Surrogate-model predictions

crystal; system; theory; remark; result
β-Ga2O3; Te at an O site beside Ge in place of one Ga atom; ML-HSE06; -; binding energy at E_F = the host's own trapped hole's level -1.43 eV
diamond (carbon); substitutional S adjacent to the vanadium interstitial; surrogate HSE06; shallow levels aren't counted; (2+/+) double donor level above the valence band 1.29 eV
Si-I; nearest-neighbor pair of an extra, interstitial Cu atom and a Cr interstitial; ML-predicted HSE06; -; defect-pair binding energy for Cr_i(+1) + Cu_i(+1) → Cr_i–Cu_i(+2) -0.09 eV
zinc-blende InP; F substituting for P next to the Mn-on-In substitution; ML-estimated HSE06; shallow levels aren't counted; 0/-1 ionization level above the VBM 1.33 eV